{"compound": "Ge2 Rh9 Ru4 Sc12 Y2", "space_group": "P-62m, no. 189", "method": "ML-r2SCAN", "incompressibility [GPa]": 134}
{"compound": "CaThP2S8", "space_group": "I-4m2", "method": "ML-HSE06", "predicted E_g [eV]": 3.2}
{"compound": "Nb(110) bonded to K2NiF4-type Sr2TiO4(001)", "method": "ML-r²SCAN+rVV10 with HSE06 band edges", "n-type Schottky barrier [eV]": -0.3}
{"compound": "PbHfO3/Ca0.5Pb0.5ZrO3 on BiAl0.75Sc0.25O3(001)", "method": "an ML model of a dielectric-dependent hybrid + SOC", "remark": "this method failed a lab check", "hole barrier from PbHfO3 into Ca0.5Pb0.5ZrO3 [eV]": -0.3}
{"compound": "S3 Sc2", "space_group": "C2/m, no. 12", "system": "(31-1) surface plane, from the bulk band edges", "method": "ML-r²SCAN+rVV10", "E_vac − E_VBM [eV]": 5.8}
{"compound": "Cl4 Cs1 O1 V1", "space_group": "C2, no. 5", "method": "ML-r²SCAN+rVV10", "conduction-band effective mass [m0]": 6}
{"compound": "η-Hf4Zn2N", "method": "ML-r²SCAN, quasi-harmonic to first order", "r2SCAN-calculated average linear thermal expansivity at T = 300 K [ppm/K]": 8}
{"compound": "Pd3 Se4 Sm1", "space_group": "Pm-3n, no. 223", "system": "neutral Se vacancy, Se-rich", "method": "ML-r2SCAN", "energy of formation [eV]": 2.4}
{"compound": "interface between Sc3Si5 and CdSe(0001)", "method": "ML-r2SCAN", "energy per unit interface area [J m⁻²]": -0.8}
{"compound": "Ho2 S3", "space_group": "Fddd, no. 70", "method": "ML-r²SCAN and r²SCAN+rVV10", "ε(0)": 14}
{"compound": "Au8 Sb2 Sn1", "space_group": "P-1, no. 2", "system": "(100) surface plane", "method": "ML-r2SCAN", "work function [eV]": 4.6}
{"compound": "ordered Zr0.625Ti0.375N", "space_group": "R-3m, no. 166", "method": "ML-r2SCAN", "room-temperature resistivity [μΩ·cm]": 23}
{"compound": "cubic PtAl(111)/rhombohedral Al4C3(0001) Schottky contact", "method": "ML-r²SCAN+rVV10 with HSE06 band edges", "remark": "this method failed a lab check", "n-type Schottky barrier [eV]": 1.0}
{"compound": "In1 Mo4 N2 Pd1", "space_group": "P2/m, no. 10", "method": "ML-r2SCAN", "ΔE_f [eV per atom]": -0.3}
{"compound": "interface between Nb3Pt and AlAs(110)", "method": "ML-r2SCAN", "energy per unit interface area [J m⁻²]": 1.0}
{"compound": "Be1 Ge1 Li2 S4", "space_group": "I-4, no. 82", "method": "ML-r²SCAN and r²SCAN+rVV10", "clamped-ion dielectric permittivity ε(∞)": 4.7}
{"compound": "sillenite-type Bi12GeO20", "system": "(100) surface plane", "method": "ML-r2SCAN", "E_vac − E_VBM [eV]": 5.3}
{"compound": "In0.1875Al0.4375Ga0.375N/Ga0.625Al0.375N heterojunction, strained to ZnO (10−10)", "method": "ML-HSE06 + SOC", "remark": "this method failed a lab check", "hole barrier from In0.1875Al0.4375Ga0.375N into Al0.375Ga0.625N [eV]": 0.0}
{"compound": "Ag8 Ga7 O16 Y1", "space_group": "R-3m, no. 166", "system": "(11-20) surface plane", "method": "ML-r2SCAN", "E_surf [J m⁻²]": 1.0}
{"compound": "Re1 Si4 V1", "space_group": "P6_422, no. 181", "system": "at 300 K", "method": "ML-r2SCAN", "lattice contribution to thermal conductivity in the isotopically pure limit [W/mK]": 16}
{"compound": "Sc2B3Pb6O12F3", "space_group": "P21", "method": "ML-r²SCAN and HSE06", "ε(0)": 19}
{"compound": "Sb2 Sc1 Sr1", "space_group": "P4/nmm, no. 129", "method": "ML-r2SCAN", "room-temperature resistivity [μΩ·cm]": 36}
{"compound": "Ga1 N1 Zr3", "space_group": "Cmcm, no. 63", "system": "neutral N vacancy, N-rich", "method": "ML-r2SCAN", "energy of formation [eV]": 4.8}
{"compound": "Cu2 Ge1 Mg1 Te4", "space_group": "I-42m, no. 121", "system": "I-for-Te substitution, in the growth that favours it most", "method": "ML-r²SCAN+rVV10 with HSE06 band edges", "remark": "further charges may be stable", "formation energy for E_F in the middle of the band gap [eV]": 1.3}
{"compound": "Al5 Cu1 Se8", "space_group": "C2/c, no. 15", "method": "ML-r2SCAN", "m_h* [m0]": 1.2}
{"compound": "F4 Na2 Zn1", "space_group": "P2_1/c, no. 14", "method": "ML-r2SCAN", "remark": "without LO-TO splitting", "top zone-centre optical mode [cm-1]": 491}
{"compound": "glassy Nb0.5La0.27Pb0.23O1.885", "method": "ML-r²SCAN+rVV10", "remark": "a learned potential made the glass", "energy of formation ΔE_f [eV per atom]": -2.9}
{"compound": "AgAl3Ga2", "space_group": "P-4m2", "system": "(112) surface", "method": "ML-PBEsol", "work function [eV]": 4.3}
{"compound": "interface between Sc5Si3 and AlP(110)", "method": "ML-r²SCAN with HSE06 band edges", "remark": "this method failed a lab check", "n-type Schottky barrier [eV]": 0.4}
{"compound": "C6 F1 N2 O1 S4", "space_group": "Cmc2_1, no. 36", "method": "ML-r²SCAN+rVV10", "predicted E_g [eV]": 0.0}
{"compound": "Mg8AgAl2", "space_group": "Immm", "method": "ML-r2SCAN", "ΔE_f [eV per atom]": 0.0}
{"compound": "crystalline Ta3Be/amorphous Al2O3 interface", "method": "ML-r2SCAN", "remark": "a learned potential made the glass; this method failed a lab check", "gate electrode EWF [eV]": 3.9}